Learned estimates of DFT results for known or invented materials.

Sr4Te13Mo4O3 in P1; ML-r2SCAN+U and HSE06; ε_inf 9.8
Zn4Se3Te in P-43m; ML-r2SCAN; electronic contribution to the dielectric constant from r2SCAN 6.79
MgCuTiNbSe6 in R3; ML-HSE06; ε_inf 13.1
RbSbBrF3 in I-42m; ML-r2SCAN; ε_inf 2.85
YBO2Te in Cmc21; ML-r2SCAN; ε_inf 4.62
ScHfTaO6 in P42nm; ML-HSE06; ε_inf 4.31
CsTlP2S6 in P1; ML-r2SCAN; ε_inf 4.67
NaAc(CO3)2 in Pmc21; ML-HSE06, on the structure from r2SCAN; ε_∞ (HSE06) 2.66